Task: estimate the ML-r²SCAN result for a Va_O⁰ center in BN2O6P3 (C2, monoclinic) (O-rich).
Answer: formation enthalpy 3.98 eV

Task: estimate the ML-HSE result for Be5MgPd2Se8 (P-4m2, tetragonal).
Answer: predicted energy gap 1.31 eV

Task: estimate the ML-r²SCAN result for Al3Ga2La4Th2(100) (Pm, monoclinic).
Answer: WF 2.80 eV

Q: What does ML-r²SCAN give for ScP on O-terminated diamond(001)?
A: The specific interfacial energy is -3.79 J m⁻².

Task: estimate the ML-r2SCAN with HSE06's shift result for amorphous Zr78Ga17Nb5 oxide (remark: a learned potential made the glass; this method failed a lab check).
Answer: predicted optical band gap (Tauc) 4.78 eV

Q: What does ML-r²SCAN give for a neutral C vacancy in TmHfC2 (P4/mmm) (C-rich)?
A: The formation enthalpy is -0.33 eV.

Task: estimate the ML-r²SCAN result for BaCuSn2 (Cmmm, orthorhombic).
Answer: plasma energy 4.11 eV

Q: What does ML-HSE give for glassy As0.23S0.77 (remark: a learned potential made the glass)?
A: The predicted energy gap excluding band tails is 2.87 eV.

Task: estimate the ML-r²SCAN result for KVGa2Fe2SeS6 (P2/c).
Answer: bulk modulus K 28.5 GPa

Q: What does ML-r²SCAN give for Au2CaF14Zr2(001) (C2/m, monoclinic)?
A: The surface energy per unit area is 0.32 J m⁻².

Task: estimate the ML-r2SCAN with HSE06 band edges result for SiGe(100) covered by ErAu2 (remark: this method failed a lab check; 4f levels left out).
Answer: Φ_Bn 0.41 eV

Q: What does an ML model of the study of a defect (r2SCAN+rVV10, against HSE06's band edges, with one trapped carrier's self-interaction removed) give for a Zn_i center in Cl9NW2 (P2_1/c, monoclinic) (remark: further charges may be stable)?
A: The defect formation enthalpy at mid-gap E_F under the growth conditions most favourable to the defect is -0.27 eV.

Q: What does ML-r2SCAN+rVV10 give for monolayer InSe on Ni(100)?
A: The work per unit area to rigidly separate the interface is 1.88 J m⁻².

Task: estimate the ML-r2SCAN on a learned potential's paths result for Mg interstitial migration in magnesium tellurite (MgTeO3) (Pnma, orthorhombic) (ion charge: 2, path: the easiest).
Answer: migration energy 0.56 eV

Q: What does ML-HSE06 with spin–orbit coupling give for Si0.625Ge0.375/Si0.3125Ge0.6875 on Si0.75Ge0.25(001) (remark: this method failed a lab check)?
A: The CBM of Si0.3125Ge0.6875 relative to Si0.625Ge0.375 is 0.13 eV.

Task: estimate the ML-r2SCAN+rVV10 result for AgBa21Cd3P28Pd7 (Immm, orthorhombic).
Answer: plasma energy 1.32 eV

Task: estimate the ML-r2SCAN+rVV10 result for Br6GeK2 (R-3, rhombohedral).
Answer: enthalpy of formation -1.23 eV atom⁻¹

Q: What does ML-r²SCAN give for Al and Ca on each other's sites in AlCa2Cu28Gd6Ru3 (Cmcm, orthorhombic) (charge: 0)?
A: The ΔE for site exchange of a nearby atom pair is 1.32 eV.

Q: What does ML-r2SCAN+rVV10 give for kesterite Ag2SnTe4Zn (remark: without LO-TO splitting)?
A: The maximum zone-center phonon frequency (no LO-TO splitting) is 185 1/cm.

Task: estimate the ML-r²SCAN result for Nb3V8Rh (R3m).
Answer: plasma energy 3.12 eV

Task: estimate the ML-r²SCAN result for amorphous Zr75Co9Mo11Al5 (remark: a learned potential made the glass; the modulus is about 15% above a fully relaxed glass's).
Answer: Young modulus 74 GPa

Task: estimate the ML-r2SCAN+rVV10 result for Ag2Ca2Cs3Sb3Sr2 (P-1, triclinic).
Answer: hole effective mass m_p* 4.0 m₀

Q: What does ML-r²SCAN give for Mg4N4Zr (P42_12, tetragonal)?
A: The modulus of elasticity in shear is 66 GPa.

Q: What does ML-r²SCAN give for Pd2TiRh3As4 (P-4m2)?
A: The enthalpy of formation is -0.54 eV atom⁻¹.

Task: estimate the ML-r2SCAN+rVV10 with HSE06 band edges result for P21/c HfO2(10-1) on Cmc21 BaZnF4(110).
Answer: VBM of HfO2 relative to BaZnF4 1.71 eV

Q: What does ML-r2SCAN+rVV10 with HSE06 band edges give for single-layer TiS3 on a NbSe2 electrode (remark: this method failed a lab check)?
A: The Φ_Bn is 0.85 eV.

Q: What does ML-r²SCAN give for Ni and Pt on each other's sites in Ni7Pt7RhRu (Fmm2, orthorhombic) (charge: 0)?
A: The ΔE for site exchange of a nearby atom pair is -0.12 eV.

Task: estimate the ML-r2SCAN+rVV10 result for single-layer BiOCl on a NiSi2(111) electrode.
Answer: work per unit area to rigidly separate the interface 0.25 J m⁻²

Task: estimate the ML-r²SCAN result for walstromite (BaCa2O9Si3).
Answer: average electron effective mass 0.49 m₀

Task: estimate the ML-r2SCAN+D3 result for glassy Pd0.18As0.36Se0.46 (remark: a learned potential made the glass).
Answer: predicted energy gap excluding band tails 1.58 eV

Task: estimate the ML-GGA-PBEsol result for IrV8 (R-3, rhombohedral).
Answer: room-temperature resistivity 19.5 micro-ohm cm

Task: estimate the ML-r2SCAN+rVV10 result for Ni(111) on W-ended W2B(001) (CuAl2 structure) (remark: this method failed a lab check).
Answer: work of separation (WoS) 5.55 J m⁻²